# Machine-learning estimates for possibly hypothetical materials (not calculations)

Sr2Th3Te8 in C2/m by ML-r2SCAN and r2SCAN+rVV10 -> optical dielectric constant 6.58
VTcN₄H₄ (301) in Pmma, from the bulk band edges by ML-r2SCAN -> VBM depth below vacuum 3.73 eV
Fe3Si2B2Mo in P21/m by ML-r2SCAN -> shear elastic modulus 132 GPa
Zr6FeAl2 on AlSb(001) by ML-r2SCAN -> specific interface energy γ_i 0.24 J/m^2
vanadium tetrasulfide (111̄) [C2/c]/KHoS₂ (0001) [R3̄m] interface by ML-r2SCAN+rVV10 with HSE06 band edges (remark: 4f levels left out) -> valence band discontinuity ΔE_v (positive if higher in VS₄) -1.28 eV
Zr₀.₈₆La₀.₁₄O₁.₇₈₉N₀.₀₉₄ glass by ML-r2SCAN+rVV10 (remark: a learned potential made the glass) -> mass density 5.62 g/cm³
tin monosulfide monolayer in contact with palladium (100) by ML-r2SCAN+rVV10 with HSE06 band edges (remark: this method failed a lab check) -> n-SBH 0.84 eV
face-centered cubic Ru, dilute solid solution of tantalum by ML-r2SCAN -> solution energy E_sol (elemental solute reference) -1.06 eV
Ge₃₆As₂₄Te₇S₃₃ glass by ML-r2SCAN (remark: a learned potential made the glass) -> static relative permittivity ε_r 15.5
Sc₅Ti₆Al₂Sb₄ in Imm2 by ML-r2SCAN -> bulk modulus B 91 GPa
NaAg₃Ge₂O₆ in P1, neutral Na vacancy defect, Na-rich by ML-r2SCAN -> E_form 3.92 eV
Co2CuGe2 in Pmma by ML-r2SCAN -> plasma frequency 4.20 eV
Na₃BiPd₂P₄ in Cm by ML-r2SCAN -> bulk modulus B 46.9 GPa
C20H30Li2N2O12 in P-1 by ML-HSE06 -> predicted VBM–CBM gap 4.06 eV
tellurium in titanium at 650 K by ML-r2SCAN -> Gibbs free energy of grain boundary segregation -0.45 eV
B₂₇As₂₆N in F4̄3m by ML-r2SCAN -> bulk modulus B 142 GPa